Estimated by a model fitted to DFT

Compound	Method	Remark	Work of separation W<sub>sep</sub> [J/m2]
monoclinic Pt<sub>3</sub>Si (11-1)/B2 ThTe (111)	ML-r2SCAN+rVV10	-	4.6
P63/mmc Ti2InN(0001) on P63/mmc V2GaC(0001)	ML-r2SCAN+rVV10	-	5.9
body-centered cubic Li (100)/tetragonal Nb<sub>4</sub>N<sub>5</sub> (100)	ML-r2SCAN+rVV10	-	2.5
trigonal HfTe<sub>2</sub> (0001)/cubic TiC (100)	ML-r2SCAN+rVV10	-	0.5
tetragonal FeNi (001)/orthorhombic Zr<sub>2</sub>Se (010)	ML-r2SCAN+rVV10	-	3.2
hexagonal LaZn<sub>5</sub> (10-10)/hexagonal Ho (0001)	ML-r2SCAN+rVV10	-	2.8
orthorhombic HfSi<sub>2</sub> (010)/NaCl-type TmN (100)	ML-r2SCAN+rVV10	this method failed a lab check: work of separation	2.3
hexagonal TaB<sub>2</sub> (0001)/PuBr3-type DyCl<sub>3</sub> (001)	ML-r2SCAN+rVV10	this method failed a lab check: work of separation	1.1
P63/mmc Pt2Si3(10-10) on I4/mmm In(110)	ML-r2SCAN+rVV10	-	1.4
P-3m1 PtTe2(0001) on I4/mcm Hf2Ge(112)	ML-r2SCAN+rVV10	-	2
Pm-3m Fe4N(100) on I41/a CaWO4(001)	ML-r2SCAN+rVV10	this method failed a lab check: work of separation	1.5
cubic RbF (100)/cubic TiNiSn (100)	ML-r2SCAN+rVV10	-	0.5
TaN (10-10) [P-62m]/cubic FeNi<sub>3</sub> (111)	ML-r2SCAN+rVV10	-	3.8
tetragonal NbAs (001)/SiO<sub>2</sub> (100) [I-42d]	ML-r2SCAN+rVV10	this method failed a lab check: work of separation	3
Pnma P2O5(100) on Fm-3m PbS(110)	ML-r2SCAN+rVV10	-	0.2
P6/mmm YCo5(0001) on F-43m InP(111)A	ML-r2SCAN+rVV10	this method failed a lab check: work of separation	2.8